Machine-learning estimates, not calculations

When Fm-3m PmPo (100) on Fm-3m Cu (110) is calculated with surrogate r2SCAN+rVV10, the ideal work of separation is 1.87 J/m2.

We ran surrogate r2SCAN+rVV10 on F-43m GaN (100) on R-3m RbLaS2 (10-14) and found that its ideal work of separation is 2.13 J/m2.

When R3m InSe (0001) on R-3m NaYS2 (0001) is calculated with surrogate r2SCAN+rVV10, the ideal work of separation is 0.29 J/m2.

When P6_3/mmc Ru (0001) on P6_3mc PbI2 (0001) [4H polytype] is calculated with surrogate r2SCAN+rVV10 (remark: this method failed a lab check: work of separation), the ideal work of separation is 0.57 J/m2.

We ran surrogate r2SCAN+rVV10 on P4_2/mnm MoO2 (100) on I-42d SiO2 (100) (remark: this method failed a lab check: work of separation) and found that its ideal work of separation is 2.63 J/m2.

When I4/mmm In(110) on C2/m Hf2Te(001) is calculated with surrogate r2SCAN+rVV10, the ideal work of separation is 1.04 J/m2.

We ran surrogate r2SCAN+rVV10 on Cmc21 Si2N2O(110) on P63/mmc MoSe2(0001) and found that its ideal work of separation is 0.34 J/m2.

We ran surrogate r2SCAN+rVV10 on Fm-3m Ni (100) on Pm-3m ZrRh3 (100) and found that its ideal work of separation is 4.47 J/m2.

We ran surrogate r2SCAN+rVV10 on I4/m Ti5Se4 (100) on R-3c AlF3 (10-14) (remark: this method failed a lab check: work of separation) and found that its ideal work of separation is 0.97 J/m2.

We ran surrogate r2SCAN+rVV10 on P63/mmc BN(0001) on Pnma BaBr2(101) and found that its ideal work of separation is 0.23 J/m2.

We ran surrogate r2SCAN+rVV10 on Sc(0001) on TiSi2(001) (C54 structure) (remark: this method has passed no lab check, and failed one on pairs that react) and found that its ideal work of separation is 3.37 J/m2.

We ran surrogate r2SCAN+rVV10 on Cmcm ScGe2 (021) on C2/m Al2O3 (100) (remark: this method failed a lab check: work of separation) and found that its ideal work of separation is 0.34 J/m2.

When P6/mmm TiB2(10-11) on I4/mmm La2BiO2(103) is calculated with surrogate r2SCAN+rVV10, the ideal work of separation is 1.52 J/m2.

We ran surrogate r2SCAN+rVV10 on Pm-3m ErMg (100) on Pm-3m Ni3Si (100) and found that its ideal work of separation is 3.88 J/m2.

We ran surrogate r2SCAN+rVV10 on I41/amd ThCl4(101) on P41212 SiO2(001) and found that its ideal work of separation is 1.18 J/m2.

We ran surrogate r2SCAN+rVV10 on Ni (111)/Sr-terminated SrMoO3 (001) (remark: this method has passed no lab check, and failed one on pairs that react) and found that its ideal work of separation is 1.51 J/m2.

When P-62m TaN(11-20) on I41/amd Mo2N(001) is calculated with surrogate r2SCAN+rVV10, the ideal work of separation is 3.77 J/m2.

When P6_3/mmc Ru (0001) on R-3c AlF3 (11-20) is calculated with surrogate r2SCAN+rVV10 (remark: this method failed a lab check: work of separation), the ideal work of separation is 0.44 J/m2.

When Pm-3m SmRh (110) on P4/mcc TaTe4 (100) is calculated with surrogate r2SCAN+rVV10, the ideal work of separation is 1.65 J/m2.

When V (110)/MgO (110) is calculated with surrogate r2SCAN+rVV10 (remark: this method failed a lab check: a work of adhesion's change between two substrates), the ideal work of separation is 2.86 J/m2.

When Pm-3m NdCd (110) on Fm-3m Li2Te (111) is calculated with surrogate r2SCAN+rVV10 (remark: this method failed a lab check: work of separation), the ideal work of separation is 0.78 J/m2.

When Fd-3m LaMg2 (110) on R-3m RbHoO2 (0001) is calculated with surrogate r2SCAN+rVV10 (remark: this method failed a lab check: work of separation), the ideal work of separation is 0.25 J/m2.

When I4/mmm Y2BiO2 (103) on Cmcm CrB (010) is calculated with surrogate r2SCAN+rVV10, the ideal work of separation is 2.4 J/m2.

We ran surrogate r2SCAN+rVV10 on Pnma CoB (001) on Pmn2_1 WTe2 (001) and found that its ideal work of separation is 1.18 J/m2.

When C2/c GdNbO4(010) on I41/a SrZnF4(112) is calculated with surrogate r2SCAN+rVV10, the ideal work of separation is 1.33 J/m2.

When P6_3/m Nb3Se4 (10-10) on I-42d SiO2 (110) is calculated with surrogate r2SCAN+rVV10 (remark: this method failed a lab check: work of separation), the ideal work of separation is 1.2 J/m2.

When P42/mcm AgTaF6(001) on R-3m MgCN2(01-12) is calculated with surrogate r2SCAN+rVV10, the ideal work of separation is 0.66 J/m2.

When I4/mmm WSi2(101) on Fm-3m Rh2P(100) is calculated with surrogate r2SCAN+rVV10, the ideal work of separation is 4.97 J/m2.

We ran surrogate r2SCAN+rVV10 on Imm2 Cu2SnTe3 (010) on Fm-3m K2Pt (110) (remark: this method failed a lab check: work of separation) and found that its ideal work of separation is 0.94 J/m2.

We ran surrogate r2SCAN+rVV10 on Fd-3m LaRu2(100) on I4/mmm In(110) and found that its ideal work of separation is 2.38 J/m2.

We ran surrogate r2SCAN+rVV10 on Ccce AuSn4 (010) on R-3m AgInO2 (01-12) (remark: this method failed a lab check: work of separation) and found that its ideal work of separation is 0.9 J/m2.

When Fd-3m LiZn (100) on Pn-3m SiC2N4 (100) is calculated with surrogate r2SCAN+rVV10 (remark: this method failed a lab check: work of separation), the ideal work of separation is 1.64 J/m2.